Surrogate-model predictions

P-6m2 WN(10-10) on F-43m CdS(110) was studied in ML-r2SCAN+rVV10 (remark: this method failed a lab check: work of separation), where its W_sep equals 0.4 J/m².

Within ML-r2SCAN+rVV10, the YAg (111)/V2C (010) interface is found to have a W_sep of 3.1 J/m².